Calculated results with some random noise added

- zinc-blende InP, vacancy-assisted As on P sites (with V_P) in the +1 charge state: approximate r2SCAN long-range migration barrier (in all three dimensions) 2.16 eV
- rutile GeO2, +3 state of P atom at an interstitial site: approximate HSE06 hopping barrier for long-range diffusion (in all three dimensions) 3.51 eV
- wurtzite GaN [P63mc], one F atom in an interstitial position immediately neighbouring Li occupying one Ga site: approximate HSE06 (remark: Li_Ga–F_i(0) can rearrange into a lower defect; Li_Ga–F_i can rearrange into a lower defect) energy of the 0/-1 transition above the valence band top 1.7 eV
- monoclinic ZrO2, first-neighbour pair formed by a single Ga atom replacing Zr and the N_O substitutional defect: approximate HSE06 E_C − ε(+4/+3) 4.75 eV
- zinc-blende CdTe, Mn on interstitial sites in charge state +2, unpaired electrons: 5: approximate r2SCAN (remark: The lowest form's or the saddle's largest moves, in the smaller cell and then in HSE06, add up to over 0.8 Å, so HSE06's value is less sure) energy barrier for diffusion (excluding formation) (in all three dimensions) 0.61 eV
- monoclinic HfO2 [P21/c], single Ca atom replacing Hf in the first coordination shell of the Ca_Hf substitutional defect: approximate HSE06 (remark: the host may rearrange around Ca_Hf–Ca_Hf(0); the host may rearrange around Ca_Hf(0)) charge-neutral pair binding energy -0.07 eV
- β-Ga2O3, C on the O sublattice and Li on the Ga sublattice side by side: approximate HSE06 (remark: C_O–Li_Ga(-2) has rearranged away from the named sites) binding energy of the complex formed via C_O(0) + Li_Ga(-2) → C_O–Li_Ga(-2) -0.53 eV
- diamond cubic Si, nearest-neighbor pair of a S_Si substitution and substitutional Al on the Si sublattice: approximate HSE06 charge-conserving binding energy for Al_Si(-1) + S_Si(+2) → Al_Si–S_Si(+1) 1.39 eV
- wurtzite AlN, substitutional Ca on the Al site with C at a site normally held by N as its nearest neighbour: approximate HSE06 -1/-2 charge-state transition energy above the VBM 3.55 eV
- diamond, complex of Al in place of one C atom and As replacing a C atom: approximate HSE06 binding energy (positive if they attract) (Al_C(+1) + As_C(+1) → Al_C–As_C(+2)) 0.31 eV
- TiO2, Au interstitial, q = +3, rutile: approximate r2SCAN (remark: The test that the top is a first-order saddle didn't settle) kinetic barrier to long-range diffusion (along [0 0 1]) 1.04 eV
- α-Al2O3 [R-3c], 1NN complex of a single Ga atom replacing Al with the Ti_Al substitutional defect: approximate HSE06 transition level above valence band (0/-1) 6.23 eV
- HfZrO4 [Pc], vacancy on the O sublattice next to one F atom in place of a host O atom, an ordered alloy: approximate HSE06 binding energy in the neutral charge state 0.12 eV
- hexagonal La2O3, Ge on La's site next to a vacancy of La: approximate HSE06 (remark: the host may rearrange around Ge_La–v_La(-4); Ge_La–v_La(-4) may not be converged; some electrons of Ge_La–v_La(-6) may be the host's own; Ge_La–v_La(-6) may not be converged; Ge_La–v_La can rearrange into a lower defect; the host may rearrange around Ge_La–v_La(-6)) -4/-6 level below the conduction band minimum 0.02 eV
- α-quartz SiO2, B substituting for Si as a nearest neighbour of one Mg atom in place of a host Si atom: approximate HSE06 (remark: the host may rearrange around Mg_Si(0)) binding energy (positive if they attract) (between neutral defects) 2.97 eV
- crystalline InGaZnO4, with Ga and Zn ordered in rows, nearest-neighbor pair of a vacant O site and a vacant In site: approximate HSE06 (remark: the host may rearrange around v_In–v_O(+2); a lower state of v_In–v_O(+2) may be missing; the host may rearrange around v_In(0)) defect-pair binding energy for v_In(0) + v_O(+2) → v_In–v_O(+2) 0.63 eV
- zinc-blende ZnS, Na at a site normally held by Zn adjacent to Ag substituting for Zn: approximate HSE06 binding energy, neutral complex from neutral partners 0.52 eV
- 4H-SiC [P63mc], complex of S replacing a C atom and Si in place of one C atom: approximate HSE06 binding energy in the neutral charge state -0.22 eV
- bulk 2H-MoS2, vacancy on the Mo sublattice in the first coordination shell of a single H interstitial: approximate HSE06 (remark: v_Mo–H_i(-3) may not be converged) charge transition level (-2/-3) below the conduction band minimum -0.21 eV
- YOF [R-3m], Zr migration by the vacancy mechanism, rhombohedral, on Y's site, paired with a vacancy of Y, charge -2: approximate r2SCAN (remark: In r2SCAN the search met a form with two or more host atoms on other elements' sites, 3.0 eV under the path's top) long-range migration barrier (within the (0 0 1) plane) 3.44 eV
- zinc-blende SiGe, Ga_Si-Ga_Si pair, an ordered alloy: approximate HSE06 binding energy for Ga_Si(-1) + Ga_Si(-1) + 2 h⁺ → Ga_Si–Ga_Si(0) -0.31 eV
- MgO [Fm-3m], Mg vacancy next to an O vacancy: approximate HSE06 neutral complex dissociation energy 6.88 eV
- zinc-blende GaP [F-43m], N on P's site next to N on P's site: approximate HSE06 binding energy of the pair in charge state 0 -0.34 eV
- bixbyite In2O3, Zn-on-In substitution as a nearest neighbour of one W atom in place of a host In atom: approximate HSE06 binding energy (positive if they attract) (W_In(+3) + Zn_In(-1) → W_In–Zn_In(+2)) 1.48 eV
- bixbyite Sc2O3, nearest-neighbour pair of Mg substituting for Sc and Zr at a site normally held by Sc: approximate HSE06 0/-2 transition level relative to the CBM (downward) 0.42 eV
- Y3Al5O12, Pd_i^+2, garnet: approximate r2SCAN migration barrier (in all three dimensions) 0.93 eV
- β-Si3N4, V_Si-O_i complex: approximate HSE06 (remark: v_Si–O_i(0) can rearrange into a lower defect; v_Si–O_i(-1) can rearrange into a lower defect; v_Si–O_i can rearrange into a lower defect) (0/-1) level measured from the valence band maximum 1.58 eV
- romarchite (SnO), Ga occupying one Sn site with Ga on the Sn sublattice as its nearest neighbour: approximate HSE06 reaction energy gain for Ga_Sn(-1) + Ga_Sn(-1) → Ga_Sn–Ga_Sn(-2) -0.4 eV
- WC-type TaN, Mn_Ta + V_Ta complex: approximate r2SCAN rate-limiting migration barrier (within the (0 0 1) plane) 3.24 eV